crystal; symmetry; case; method; remark; result
87.6SiO2-6.7Sc2O3-5.6Y2O3 glass (mol%); -; -; ML-r²SCAN; a learned potential made the glass; predicted gap with tail states 4.62 eV
Hf47H53 glass (2.072 g/cc); -; -; ML-r2SCAN+rVV10; a learned potential made the glass; Young's modulus 131 GPa
Fe39B45Co16 glass; -; -; ML-r²SCAN; a learned potential made the glass; formation energy -0.03 eV/atom
Sb(0001) deposited on rutile-structured ZnF2(110); -; -; ML-r2SCAN+rVV10; this method failed a lab check; work of separation 0.32 J/m²
tetragonal CuGaS2 (copper gallium sulfide); I-42d, No. 122; S self-interstitial (S_i); ML-HSE; further charges may be stable; transition level above valence band (0/-1) 1.72 eV
Cs6K4Sr15Br40; I4/mcm; -; ML-HSE; -; predicted band gap 5.33 eV
Ga13S38Se49 glass; -; -; ML-r2SCAN+rVV10; a learned potential made the glass; Young's modulus 15.1 GPa
trigonal Sr6PtRu2O12Cl2; P-3m1, No. 164; -; ML-HSE; -; predicted band gap 2.69 eV
(211) tetragonal CaPd4P2 surface; P4_2/mnm, No. 136; -; an ML model of the study of adsorption in HSE06 (starting from r2SCAN+rVV10's structures); -; adsorption energy of CO by HSE06 -1.30 eV
ScNi4As2; P42/mnm; -; ML-r²SCAN; -; plasma frequency 3.00 eV
tetragonal VO(AsO4) (vanadyl arsenate); P4/n, No. 85; O-site F (F_O), at the allowed chemical potentials that minimize its formation energy; ML-r2SCAN+rVV10 with HSE06 band edges; further charges may be stable; formation energy with Fermi level in mid gap -0.17 eV
AlP0.25Sb0.75/In0.875Ga0.125P on GaAs(001); -; -; ML-HSE06 + SOC; this method failed a lab check; hole barrier from the first layer into the second 0.81 eV
monoclinic Ni5Ge7; Pm, No. 6; -; ML-r²SCAN; -; plasma frequency 4.47 eV
CuInTeO6; P42nm; -; ML-r²SCAN; -; mean electron effective mass 6.6 m_e
(113) tetragonal Sc2Ga4CoB2PdC surface; P4/mmm, No. 123; -; ML-r²SCAN; -; work function 4.27 eV
(010) orthorhombic Sr5P4 surface; Pnma, No. 62; -; ML-r2SCAN+rVV10; -; surface energy 0.95 J/m2